Surrogate-model predictions

At the ML-predicted HSE06 level, a nearest-neighbor pair of substitutional La on the Al sublattice and Ga in place of one Al atom in theta-Al2O3 (C2/m) shows a complex binding energy for total charge 0 of 0.03 eV.